Estimates, from a fitted model

The ML-estimated incompressibility of PtV$_2$O$_7$ has a value of 47.2 GPa.
The ML-estimated band gap of ReSO has a value of 0.49 electronvolts.
The ML-estimated highest phonon frequency of Cs0.85Rb0.15C8 has a value of 1393 cm⁻¹.
The ML-estimated band gap of RbAsCd has a value of 0.55 electronvolts.
The ML-estimated enthalpy of formation ΔH_f of Ca4In6SO16 has a value of -2.34 eV/atom.
The ML-estimated elastic constant C44 of CsKCl2 has a value of 6.3 gigapascals.
The ML-estimated band gap of La$_{0.25}$Y$_{0.75}$CuTeS has a value of 1.07 electronvolts.
The ML-estimated Debye temperature θ_D of PrNi$_2$Rh$_2$C has a value of 310 K.
The ML-estimated Debye temperature θ_D of Nb0.69Mn2.31 has a value of 230 K.
The ML-estimated thermal conductivity of CrAsSe$_3$ has a value of 0.0278 W/(cm K).
The ML-estimated band gap of BaZnSiO$_4$ has a value of 5.13 electronvolts.
The ML-estimated a-axis length of Rb$_2$Fe$_2$Te$_3$O$_{12}$ (P2$_1$3) has a value of 8.45 Å.